amorphous Y49Si37Ti14 oxynitride with 14% N by ML-DFT (r2SCAN) (remark: a learned potential made the glass) -> predicted gap with tail states 2.86 eV
a-GaAlYON (25.5 at.% Ga, 11.1 at.% Al, 6 at.% Y, 44.8 at.% O and 12.6 at.% N) by ML-DFT (r2SCAN) (remark: a learned potential made the glass) -> predicted gap with tail states 2.82 eV
amorphous As72Y28 oxide by ML-DFT (r2SCAN) (remark: a learned potential made the glass) -> predicted gap with tail states 3.57 eV
a-Ge-S-As (32 at.% S and 23 at.% As, balance Ge) by ML-r²SCAN+D3 (remark: a learned potential made the glass) -> predicted gap without tail states 1.36 eV